bilayer Mo2KS3
functional: ML-r2SCAN+rVV10
remark: this method failed a lab check
work of separation: 0.34 J/m²

monoclinic AcGa7Se20(010) slab (space group Cm)
functional: ML-r2SCAN+rVV10
surface energy: 0.4 J/m2

monoclinic Ba2Sn2SbO6 (space group P21)
functional: ML-HSE06
predicted band gap: 1.0 eV

PuCa2H7 (space group P41212)
functional: ML-r2SCAN
hole mass: 21 m_e